Estimated by a model fitted to DFT

Crystal & Method & Remark & Result \\
\hline
R-3m Y2C(10-14) on P63/mmc Nb2AlC(0001) & surrogate r2SCAN+rVV10 & - & work of separation per unit area 3 J/m^2 \\
film of TiGe2(111) (Fddd) on Ge(100) (Fd-3m) & surrogate r2SCAN+rVV10 & this method failed a lab check: work of separation & work of separation per unit area 1.6 J/m^2 \\
film of Ta(110) (Im-3m) on PdGa(100) (P2_13) & surrogate r2SCAN+rVV10 & - & work of separation per unit area 3.7 J/m^2 \\
P-62m Pt2Ge(11-21) on C2/m AlNbO4(20-1) & surrogate r2SCAN+rVV10 & this method failed a lab check: work of separation & work of separation per unit area 0.7 J/m^2 \\
P-62m Pd2Si(10-10) on Cmcm Hf3AlN(021) & surrogate r2SCAN+rVV10 & - & work of separation per unit area 4 J/m^2 \\
film of SrAu2O4(112) (I4_1/a) on CdS(10-10) (P6_3mc) & surrogate r2SCAN+rVV10 & - & work of separation per unit area 1.1 J/m^2 \\
film of NaMgF3(101) (Pnma) on ZnAs(100) (Pbca) & surrogate r2SCAN+rVV10 & - & work of separation per unit area 0.4 J/m^2 \\
film of Co(10-11) (P6_3/mmc) on InGaAs2(100) (P-4m2) [zincblende (110)] & surrogate r2SCAN+rVV10 & this method failed a lab check: work of separation & work of separation per unit area 2.2 J/m^2 \\
film of Ir(110) (Fm-3m) on Ba2ZnBi2(011) (Ibam) & surrogate r2SCAN+rVV10 & this method failed a lab check: work of separation & work of separation per unit area 2.7 J/m^2 \\
Pm-3n Nb3Au(111) on Cmcm ZrGe2(010) & surrogate r2SCAN+rVV10 & - & work of separation per unit area 3.6 J/m^2 \\
F-43m TiPtSn(110) on Cmcm La3TaO7(001) & surrogate r2SCAN+rVV10 & - & work of separation per unit area 1.7 J/m^2 \\
film of PtTe2(0001) (P-3m1) on Bi2Ir2O7(111) (Fd-3m) & surrogate r2SCAN+rVV10 & - & work of separation per unit area 1 J/m^2 \\
Au(111)/Sc-terminated aluminium diboride-structured ScB2(11−21) & surrogate r2SCAN+rVV10 & this method has passed no lab check, and failed one on pairs that react & interface separation energy 2.7 J/m^2 \\
P63/mmc CrSb(10-10) on I41/a SrZnF4(101) & surrogate r2SCAN+rVV10 & this method failed a lab check: work of separation & work of separation per unit area 0.9 J/m^2 \\
I4/mmm MoSi2(110) on P63/mmc Ti2AlN(0001) & surrogate r2SCAN+rVV10 & - & work of separation per unit area 5 J/m^2 \\
film of Ni(111) (Fm-3m) on TaB(001) (Cmcm) & surrogate r2SCAN+rVV10 & - & work of separation per unit area 4.5 J/m^2 \\